Estimates, from a fitted model

# ML-estimated band gap [eV]; ML-estimated average atomic volume [Å³/atom]; ML-estimated total thermal conductivity [W/(cm K)]; ML-estimated melting point [kelvins]
Cs3Bi0.19Sb1.81Br9, 2.5 38.1 0.0029 943
Ba2ScO3Cl, 5.0 18.80 0.021 1927
ZnW0.8Mo0.2O4 (zinc tungsten molybdenum oxide), 3.4 11.45 0.023 1410
VSeBr, 1.3 22.9 0.037 1203
GeAsTe3, 0.64 29.3 0.008 700
CsTiPS5, 1.7 25.9 0.009 1008
Mn0.98Cu0.615Ag1.435Sn0.99Se4, 1.2 25.6 0.0074 999
LiIn(BrO3)4, 4.9 15.01 0.013 618
VZn2Sb0.06Bi0.94O6, 2.5 13.00 0.015 1184
Bi2S2O0.85N0.15, 1.1 22.1 0.008 980
CsNdZnSe3 (cesium neodymium zinc selenide), 2.5 31.0 0.008 1449
Ca2.97Sr0.03CuIrO6, 0.73 12.34 0.024 1672
AgPPbS3, 2.2 22.5 0.0047 972
KAl(IO3)4, 4.3 15.47 0.011 760
Li5InSe4, 2.9 21.0 0.028 1268
Ag0.94H0.06GaO2, 2.6 12.23 0.039 1481